Estimated by a model fitted to DFT

Formula; Method; Remark; Work of separation [J/m²]
tetragonal NbIr(101) covered by hexagonal YCo5(0001); ML-estimated r2SCAN+rVV10; -; 4.64
P63/mmc Hf(0001) on I41/a CaZnF4(001); ML-estimated r2SCAN+rVV10; this method failed a lab check: work of separation; 2.6
trigonal Pr2O2S(0001) covered by rhombohedral CdCl2(0001); ML-estimated r2SCAN+rVV10; -; 0.5
Cu(111) in contact with BaSO4(100); ML-estimated r2SCAN+rVV10; this method failed a lab check: a work of adhesion's change between two substrates; 0.52
orthorhombic BaZnF4(010) covered by tetragonal Ba2PbO4(001); ML-estimated r2SCAN+rVV10; -; 0.76
hexagonal Ta3AlC2(0001) covered by hexagonal Ta2GaC(0001); ML-estimated r2SCAN+rVV10; -; 6.67
tetragonal TiAl3(101) covered by W(111) [Pm-3n]; ML-estimated r2SCAN+rVV10; -; 4.92
monoclinic ZrO2(110) covered by triclinic HfZrO4(110) [baddeleyite (110)]; ML-estimated r2SCAN+rVV10; -; 3.5
orthorhombic SrRuO3(010) covered by cubic Ti3InN(100); ML-estimated r2SCAN+rVV10; -; 5.61
orthorhombic BaPd(010) covered by tetragonal Hf3Si2(100); ML-estimated r2SCAN+rVV10; -; 1.67
P63/mmc Ru(10-11) on P-3m1 AgScSe2(10-12); ML-estimated r2SCAN+rVV10; this method failed a lab check: work of separation; 2.14
TiN(001) in contact with V2O5(001); ML-estimated r2SCAN+rVV10; this method failed a lab check: a work of adhesion's change between two substrates; 1.27
P4/nmm NdSF(001) on I-42m Cu2CdSiTe4(001); ML-estimated r2SCAN+rVV10; -; 0.44
Al(111) in contact with Ta-terminated tungsten carbide-structured TaN(10−11); ML-estimated r2SCAN+rVV10; this method has passed no lab check, and failed one on pairs that react; 3.41
tetragonal Gd2BiO2(001) covered by cubic HoTl(111); ML-estimated r2SCAN+rVV10; -; 2.29
monoclinic Bi2In4S9(100) covered by cubic GaAs(110); ML-estimated r2SCAN+rVV10; -; 0.66
cubic TbZn(111) covered by cubic RuAl(111); ML-estimated r2SCAN+rVV10; -; 4.3
Fm-3m BaF2(111) on Fm-3m CdF2(111); ML-estimated r2SCAN+rVV10; -; 0.6
hexagonal Ti3Se4(10-10) covered by cubic RuAl(110); ML-estimated r2SCAN+rVV10; -; 1.89
Cmce Ga(001) on Pnma CaTiO3(010); ML-estimated r2SCAN+rVV10; this method failed a lab check: work of separation; 0.82
cubic TbZn(110) covered by tetragonal TaAs(103); ML-estimated r2SCAN+rVV10; -; 2.47
cubic NbRh3(110) covered by cubic LiGa(111); ML-estimated r2SCAN+rVV10; -; 3.35
Pm-3m LuPd(100) on P-3m1 TiS2(0001); ML-estimated r2SCAN+rVV10; this method failed a lab check: work of separation; 3.3
hexagonal AuSn(10-11) covered by tetragonal Hf3Si2(100); ML-estimated r2SCAN+rVV10; -; 2.77